Properties predicted by machine learning for possibly hypothetical materials (not calculations).

silver(111) on top of bismuth triiodide (0001) by ML-r²SCAN+rVV10 with HSE06 band edges (remark: this method failed a lab check) -> n-type Schottky barrier -0.36 eV
Ga0.375In0.625As/germanium heterojunction on InP(001) by ML-HSE06 + SOC (remark: this method failed a lab check) -> Ec(second layer) - Ec(first layer) 0.19 eV
monolayer h-BN/tantalum carbide (100) by ML-r²SCAN+rVV10 with HSE06 band edges (remark: this method failed a lab check) -> n-type Schottky barrier 2.00 eV
Ni6La3Ba3Ge8 [No. 191] by ML-r2SCAN meta-GGA -> bulk elastic modulus 73 GPa